{"formula": "GaAl₃Te₄", "sg": "P6₃mc, no. 186", "xc": "ML-HSEsol", "high-frequency dielectric constant": 7.23}
{"formula": "amorphous Si75Hf13Na12 oxide", "xc": "ML-r²SCAN+rVV10", "remark": "a learned potential made the glass", "ρ [g/cm3]": 3.07}
{"formula": "Y2TaIr3", "sg": "P63/mmc", "xc": "ML-r2SCAN", "formation enthalpy [eV/atom]": -0.88}
{"formula": "Co(0001) on AlF3(01−12) (rhombohedral trifluoride structure)", "xc": "ML-r²SCAN+rVV10", "remark": "this method failed a lab check", "ideal work of separation (W_sep) [J m⁻²]": 0.44}
{"formula": "CaCdSnF₆", "sg": "P4̄2m, no. 111", "xc": "ML-r²SCAN+U", "remark": "without LO-TO splitting", "highest Γ-point phonon frequency [cm^-1]": 408}
{"formula": "La2Zn3CdCl9", "sg": "P1", "xc": "ML-r2SCAN", "ion-clamped dielectric constant (r²SCAN)": 4.22}
{"formula": "Pb₂(C₂O₄)Cl₂", "sg": "P3₂21, no. 154", "xc": "ML-r²SCANh", "formation enthalpy [eV/atom]": -1.32}
{"formula": "Sc₄Pd₂CuAu", "sg": "P1̄, no. 2", "xc": "ML-r2SCAN", "B_0 [GPa]": 110}
{"formula": "4H-SiC/amorphous Sr₀.₈Al₀.₂O₀.₈N₀.₂ interface", "xc": "ML-r²SCAN with hybrid band edges", "remark": "a learned potential made the glass; this method failed a lab check", "electron tunneling barrier [eV]": -0.57}
{"formula": "GaAs–In₀.₈₁₂₅Al₀.₁₈₇₅As₀.₇₅Sb₀.₂₅ heterointerface on a (001) InP substrate", "xc": "ML-HSE06 + spin-orbit coupling", "remark": "this method failed a lab check", "valence band step from the second layer to the first layer [eV]": -0.17}
{"formula": "Sc₂Zn₁₆Ga", "sg": "R3m, no. 160", "xc": "ML-r2SCAN", "B_0 [GPa]": 98}
{"formula": "Ca₂MnAsO₆", "sg": "P2₁/m, no. 11", "case": "at 300 K", "xc": "ML-r2SCAN", "isotope-pure lattice thermal conductivity (LTC) [W m⁻¹ K⁻¹]": 5.2}
{"formula": "YVAlC", "sg": "P-3m1", "case": "(20-21) surface", "xc": "an ML model of the study of adsorption in HSE06 (starting from r²SCAN's structures)", "E_ad of H using HSE06 [eV]": -1.06}
{"formula": "FrAu", "sg": "Cmcm", "case": "(021) surface", "xc": "ML-r2SCAN", "electron work function [eV]": 2.17}
{"formula": "HfSnO₄", "sg": "Cmmm, no. 65", "case": "erbium atom occupying a hafnium lattice site, in the growth that favours it most", "xc": "ML-r²SCAN with HSE06 band edges", "remark": "further charges may be stable", "defect formation energy E^f for a mid-gap Fermi level [eV]": 1.05}
{"formula": "PtSn₂/Si (001) Schottky contact", "xc": "ML-r²SCAN with HSE06 band edges", "remark": "this method failed a lab check", "Schottky barrier height for electrons [eV]": 0.69}